Estimates for ideal, clean interfaces

| formula | functional | work of interfacial separation [J/m²] |
|---|---|---|
| MgSiN$_{2}$(100) [Pna2$_{1}$]/HgCdO$_{2}$(100) [C2/m] | ML-r2SCAN+rVV10 | 1.61 |